Surrogate-model predictions

Formula, Functional, W_sep [J/m^2]
Pm-3m RuAl(100) on P6422 TaSi2(0001), ML-predicted r2SCAN+rVV10, 6
film of ZrB12(100) on TiGa3(001), ML-predicted r2SCAN+rVV10, 3.8